Surrogate-model predictions

ML-HSE06 predicts that one Cd atom in place of a host Si atom next to Si at a site normally held by N in β-Si3N4 has a fixed-charge binding energy (q = 0) of 3.16 eV.
ML-estimated HSE06 predicts that Re at a site normally held by Ce and the Al-on-Ce substitution side by side in ceria (CeO2) (Fm-3m) has a binding energy of the complex formed via Al_Ce(-1) + Re_Ce(+1) → Al_Ce–Re_Ce(0) of 0.51 eV.
ML-estimated HSE06 gives the Be_Ga-Cr_i pair in zinc-blende GaP (F-43m) a pair binding energy (Be_Ga(-1) + Cr_i(0) → Be_Ga–Cr_i(-1)) of 0.27 eV.
ML-predicted HSE06 gives substitutional Y on the Si site with the Si monovacancy as its nearest neighbour in α-quartz SiO2 (P3221) a binding energy (positive if they attract) (Y_Si(+1) + v_Si(0) → Y_Si–v_Si(+1)) of 4.04 eV.
ML-HSE06 predicts that the 1NN complex of a single Fe interstitial with the P-on-C substitution in C (Fd-3m) has an equilibrium binding energy at the valence band's top of -1.76 eV.
ML-HSE06 predicts that strontium at a gallium site beside phosphorus on the gallium site in zinc-blende GaAs has an energy lowering upon pairing, P_Ga(+2) + Sr_Ga(-1) → P_Ga–Sr_Ga(+1) of 0.92 eV.
surrogate HSE06 gives a complex of substitutional carbon on the oxygen sublattice and a calcium atom occupying a hafnium site in o-HfO2 (Pca21) a complex binding energy for total charge -4 of -1.12 eV.
surrogate HSE06 predicts that the Si_Hf-F_i pair in HfZrO4 (Pc) (an ordered alloy) has a binding energy for all-neutral constituents of 0.82 eV.
ML-estimated HSE06 gives the Cu_Zn substitutional defect and Cu occupying one Zn site on neighbouring sites in wurtzite ZnO a pair binding energy for a Fermi level at the valence band's top of 0.03 eV.
estimated HSE06 gives Sc on the Ga site paired with a Cr interstitial in beta-Ga2O3 (C2/m) a complex binding energy for total charge +2 of 0.08 eV.
ML-HSE06 predicts that a missing In atom paired with interstitial Cr in bixbyite In2O3 has a binding energy (positive if they attract) (v_In(-1) + Cr_i(+1) → v_In–Cr_i(0)) of 4.66 eV.
ML-HSE06 predicts that Be on the Mg site paired with a F_O substitution in rock-salt MgO has a binding energy (positive if they attract) (Be_Mg(-1) + F_O(+1) + e⁻ → Be_Mg–F_O(-1)) of 1.23 eV.
ML-HSE06 gives a copper interstitial paired with an O_i interstitial in 4H-SiC a stabilization energy of the pair in Cu_i(+1) + O_i(0) → Cu_i–O_i(+1) of 0.85 eV.
ML-estimated HSE06 gives C in place of one N atom next to Ti on the Si site in orthorhombic Si2N2O a binding energy (positive if they attract) (Fermi level at the conduction band's bottom) of -1.59 eV.
ML-predicted HSE06 predicts that a single Li atom replacing Al next to B on the Al sublattice in α-Al2O3 (R-3c) has a binding energy of the complex formed via B_Al(0) + Li_Al(-2) → B_Al–Li_Al(-2) of 0.32 eV.
estimated HSE06 predicts that an extra, interstitial O atom beside a Te_Ge substitution in germanium has a complex binding energy for total charge +2 of 0.11 eV.